A fitted model's guesses for real and hypothetical materials

ML-r2SCAN run on amorphous Sr–Ga–Ti–O–N (17.6 at.% Sr, 15.4 at.% Ga, 11 at.% Ti, 43.2 at.% O and 12.9 at.% N) (remark: a learned potential made the glass) finished: predicted gap with tail states = 2.8 eV
ML-r2SCAN+rVV10 with HSE06 band edges run on Ca(111) on La-ended La2SiO5(010) (X1 oxyorthosilicate structure) finished: electron barrier = 1.2 eV